# Properties predicted by machine learning for materials that may not exist (not simulated directly)

TaKH2SO3 in P21/c, #14 by ML-r2SCAN => hole Fröhlich coupling constant 8.4
ilmenite-type SnCaO3 by ML-r2SCAN => hole Fröhlich coupling constant 5.2
La2O2Se in P-3m1, #164 by ML-r2SCAN => hole Fröhlich coupling constant 2.49
NaScNiCl3F3 in C2/m by ML-r2SCAN => hole Fröhlich coupling constant 7.4
SnTi3Ca2O10 in Cmcm, #63 by ML-r2SCAN => hole Fröhlich coupling constant 4.5
SnSc2Y2F8 in I-42m, #121 by ML-r2SCAN+rVV10 and r2SCAN => hole Fröhlich coupling constant 4.1
Sb2OTe2 in P-1, #2 by ML-r2SCAN+rVV10 and r2SCAN => hole Fröhlich coupling constant 0.97
Al2AsP in I-42d by ML-r2SCAN => hole Fröhlich coupling constant 0.35
BaCaO2 in Cmcm by ML-r2SCAN+U => hole Fröhlich coupling constant 5.3
C20H14MnO10 in P-1, #2 by ML-r2SCAN => hole Fröhlich coupling constant 5.8
Ti2BaO5 in Cmcm, #63 by ML-r2SCAN => hole Fröhlich coupling constant 4.1
Sn2Mg3LaK16Sb11 in Fd-3m, #227 by ML-r2SCAN+rVV10 and r2SCAN => hole Fröhlich coupling constant 1.74
Hf2Ti3Sb4MoPt4 in P-1, #2 by ML-r2SCAN+rVV10 and r2SCAN => hole Fröhlich coupling constant 0.309
Er2O2CN2 in P-3m1, #164 by ML-r2SCAN => hole Fröhlich coupling constant 5.4
KLaPdO3 in C2/m by ML-r2SCAN => hole Fröhlich coupling constant 4.9
Zr2BaSi4O14 in C2/c, #15 by ML-r2SCAN => hole Fröhlich coupling constant 10.4
KNH2CrO3 in P21/c, #14 by ML-r2SCAN => hole Fröhlich coupling constant 11.3
Cs2P2S6 in R3m, #160 by ML-r2SCAN+rVV10 and r2SCAN => hole Fröhlich coupling constant 3.05
Na2BiAlS4 in Pmn21 by ML-r2SCAN => hole Fröhlich coupling constant 3.15
Sn2ZnSrO6 in P42/nmc, #137 by ML-r2SCAN => hole Fröhlich coupling constant 4.8
BeB12C2 in Imma by ML-r2SCAN => hole Fröhlich coupling constant 0.42
Rb2In2Si3O10 in Fdd2 by ML-r2SCAN => hole Fröhlich coupling constant 12.5
CoCl in F-43m, #216 by ML-r2SCAN => hole Fröhlich coupling constant 2.00
V15In16BiO64 in P1, #1 by ML-r2SCAN => hole Fröhlich coupling constant 6.5
LiIn3Cr2O14H6 in R-3m, #166 by ML-r2SCAN => hole Fröhlich coupling constant 4.4
Fr4Sn3GeO6 in C2/c by ML-r2SCAN => hole Fröhlich coupling constant 4.4
BeLiN in Pnma, #62 by ML-r2SCAN => hole Fröhlich coupling constant 2.40
SnZnO3 in R3c, #161 by ML-r2SCAN => hole Fröhlich coupling constant 4.7
Ca2Ba5H14 in P63mc, #186 by ML-r2SCAN => hole Fröhlich coupling constant 2.84
Al2InP in I-42d by ML-r2SCAN => hole Fröhlich coupling constant 0.241
CaBr2 in R-3m, #166 by ML-r2SCAN+rVV10 and r2SCAN => hole Fröhlich coupling constant 3.8